Crystal & Space group & Case & Method & Remark & Result \\
\hline
Cs₂Zn₃Te₂S₂ & Ima2 & (211)-oriented surface & ML-r2SCAN+rVV10 & - & valence band maximum below the vacuum level 4.62 eV \\
TiN(100)/1L PdSe₂ & - & - & ML-r2SCAN+rVV10 with HSE06 band edges & this method failed a lab check & φ_Bn 0.66 eV \\
BiNiSnO₆ & P4₂nm & - & ML-r2SCAN+U & without LO-TO splitting & highest phonon wavenumber at q = 0 (without LO–TO splitting) 703 1/cm \\
Ba₅P₃F & I4/mcm & absolute temperature 300 K & ML-r2SCAN+rVV10 & - & lattice thermal conductivity κ_l in the absence of isotopic disorder 0.70 W/(m·K) \\
Bi4Ge3O12 & I-43d & Pb on Bi's site & ML-DD-RSH-CAM & further charges may be stable & (0/−) CTL above the VBM 1.83 eV \\
K₂Rb₆Y₃Sb₃Br₂₆ & R3̄ & - & ML-r2SCAN+rVV10 & - & formation energy per atom -1.68 eV/atom \\
EuCrP₄O₁₂ & P6̄m2 & (101̄2)-oriented surface, from the bulk band edges & ML-DFT-r2SCAN & - & valence band maximum below the vacuum level 5.35 eV \\
Sb & R3̄m & Pd in dilute solid solution & ML-r2SCAN+rVV10 & - & solution energy relative to the elemental solute 0.13 eV \\
glassy Ge₀.₆₄Y₀.₂₆Al₀.₀₅W₀.₀₅O₁.₈₉₅ & - & - & ML-r2SCAN+rVV10 & a learned potential made the glass & formation energy -2.34 eV/atom \\
amorphous Al70Zn15P15 oxide & - & - & ML-r2SCAN with HSE06's shift & a learned potential made the glass; this method failed a lab check & predicted E_g (Tauc) 5.10 eV \\
film of Tc₃Ru on a-SiO₂ & - & - & ML-DFT-r2SCAN & a learned potential made the glass; this method failed a lab check & effective gate work function φ_m,eff 4.20 eV \\
Hf₆Sc₆Ti₃MnN₁₅ & R3̄m & - & ML-DFT-r2SCAN & - & shear elastic modulus 169 GPa \\